Estimated by a model fitted to DFT

4H-SiC in P63mc, O on C's site next to interstitial Li by ML-estimated HSE06 (remark: shallow levels aren't counted) -> ε(−1/0) − Ev 3.11 eV
α-Al2O3 in R-3c, Nb on Al's site next to interstitial H by ML-predicted HSE06 (remark: shallow levels aren't counted) -> ε(+2/+3) − Ev 3.37 eV
m-hafnium(IV) oxide, defect pair of a barium substitutional on hafnium and a beryllium substitutional on hafnium (Ba(Hf)–Be(Hf)) by ML-predicted HSE06 (remark: shallow levels aren't counted) -> ε(−4/−3) − Ev 2.68 eV
wurtzite zinc monoxide, defect pair of a magnesium substitutional on zinc and iron at an interstitial site (Mg(Zn)–Fe(i)) by ML-predicted HSE06 (remark: shallow levels aren't counted) -> ε(+2/+3) − Ev 0.27 eV